Machine-learning estimates, not calculations

Ru(0001)/ZnPdF6(0001) was studied in ML-r2SCAN+rVV10 (remark: this method failed a lab check: work of separation), where its work of separation per unit area equals 2.97 J/m².